Estimates from a network trained on simulations for real and hypothetical materials (not calculations):

CaMg2Al2N4 (Cm); ML-DFT-r2SCAN (remark: without LO-TO splitting); top zone-centre optical mode 785 1/cm
Zn2Ti3O8 (P-1); ML-r²SCAN+rVV10 (remark: without LO-TO splitting); top zone-centre optical mode 756 1/cm
MgFe2O4 (P4_122); ML-r²SCAN+U+rVV10 (remark: without LO-TO splitting); top zone-centre optical mode 698 1/cm
Ni8Ge5S7 (Cc); ML-r²SCAN+rVV10 (remark: without LO-TO splitting); top zone-centre optical mode 409 1/cm
Ge(SeO3)2 (P2_1/c); ML-DFT-r2SCAN (remark: without LO-TO splitting); top zone-centre optical mode 851 1/cm
Mn15Pd3Pt20F2 (Cmmm); ML-DFT-r2SCAN (remark: without LO-TO splitting); top zone-centre optical mode 266 1/cm
RaCuO2 (Cmcm); ML-DFT-r2SCAN (remark: without LO-TO splitting); top zone-centre optical mode 547 1/cm
ScAgZnAs2 (P3m1); ML-DFT-r2SCAN (remark: without LO-TO splitting); top zone-centre optical mode 240 1/cm
BaMg2Si2O7 (C2/c); ML-r²SCAN0 (remark: without LO-TO splitting); top zone-centre optical mode 1083 1/cm
SrTi4O9 (P2_1); ML-r²SCAN+U (remark: without LO-TO splitting); top zone-centre optical mode 891 1/cm
Cs5Li35ScGa7S32 (C2); ML-DFT-r2SCAN (remark: without LO-TO splitting); top zone-centre optical mode 470 1/cm
BiZnO3 (R3); ML-r²SCAN+U (remark: without LO-TO splitting); top zone-centre optical mode 574 1/cm